Estimates, from a fitted model

For each compound: ML-estimated atomic volume [Å³]; ML-estimated Debye temperature Θ_D [K]; ML-estimated shear modulus G [gigapascals]; ML-estimated bulk modulus [gigapascals]; ML-estimated total thermal conductivity [W/(m K)]
Y6Br8O49 is 16.8, 240, 12.9, 24, 2.33
NdAl2Fe2Cl3O6 is 15.9, 360, 31.8, 68, 3.27
Yb2Si2Se7 (Fd-3m) is 25, 200, 20.3, 49, 1.10
Ta3FeAg3S10 is 18.9, 250, 32.2, 78, 0.89
K4Sr2N5O10 is 17.0, 250, 11.0, 26, 1.46
GaP2H10C6RbO7 is 11.2, 300, 9.4, 16, 1.33
Fe0.05B2Mo0.95 is 8.6, 770, 189, 300, 54
Nd5Zn2Pb is 29, 180, 21.5, 46, 2.35
CaZrCN is 14.7, 540, 85, 140, 11.7
In2C2N3F5 is 14.8, 230, 12.9, 27, 2.13
NiInSH3O7 is 10.1, 410, 30.3, 59, 2.17
Sr2Pt2Sn is 25, 210, 30.0, 71, 15.8
Rb2Cu3Se4O12 is 15.7, 240, 15.3, 28, 1.76
HfV2WO9 is 14.3, 380, 43.6, 100, 2.18
NaH4SNO4 is 10.2, 360, 12.1, 24, 1.04
CdH5C5N4F3 is 11.1, 250, 7.9, 15, 1.63
BaH2S2C2Cl2N2 (P212121) is 18.3, 200, 8.2, 16, 1.15
CrCoAsC8O8 is 16.8, 330, 14.9, 36, 4.24
AsNiSTe2 is 23, 200, 20.1, 41, 2.71
K4MgC6S6N6 is 21, 210, 7.1, 13, 1.45
P3C6Cl11O6 (Pnma) is 22, 170, 4.29, 7.0, 2.11
RbMoClO3 is 19.7, 210, 10.6, 21, 1.50
Yb3PbS is 27, 190, 32.0, 53, 1.10
H10AuC6Br is 11.0, 190, 4.87, 11, 1.84
TbIn9Sn3Pd4 is 22, 220, 32.6, 80, 15.7
LaInRu2 is 20, 220, 39.4, 110, 12.0
ZrSiO is 13.6, 610, 118, 180, 21.5
FeSb4Cl2O6 is 18.1, 240, 18.8, 36, 1.37
CsCoH5C2V2O6 is 12.4, 320, 20.8, 34, 2.10
Cs2LiMn(ZrGa)6 is 23, 250, 31.7, 56, 2.92
Sr7Ge13 is 25, 270, 28.6, 51, 2.71
CsMg0.8Zn0.2AsH12O10 is 10.6, 320, 11.7, 23, 1.00